Estimated by a model fitted to DFT

According to ML-predicted r2SCAN+rVV10, P63/mcm Hf5Ge3(10-10) on Pnma Pd3B(001) has a work per unit area to separate the interface into two free surfaces of 4.3 J/m^2. At the ML-predicted r2SCAN+rVV10 level, PdAs2(110) (Pa-3) grown on Li3NbO4(110) (I-43m) (remark: this method failed a lab check: work of separation) shows a work per unit area to separate the interface into two free surfaces of 0.6 J/m^2. At the ML-predicted r2SCAN+rVV10 level, Tl(0001) (P6_3/mmc) grown on Nb2C(011) (Pnma) shows a work per unit area to separate the interface into two free surfaces of 1.7 J/m^2. At the ML-predicted r2SCAN+rVV10 level, P(010) (Cmce) grown on CaO2(001) (I4/mmm) shows a work per unit area to separate the interface into two free surfaces of 1.4 J/m^2.